Calculated results with some random noise added

According to approximate r2SCAN, Fe interstitial, q = +3 in HfO2 (P21/c) (monoclinic, unpaired electrons: 3) (remark: If the spin changes on the way, to 5 unpaired electrons, the barrier in r2SCAN could be as low as 3.09 eV; If the spin changes on the way, to 5 unpaired electrons, the barrier in HSE06 could be as low as 2.86 eV) has a migration barrier (in all three dimensions) of 4.02 eV.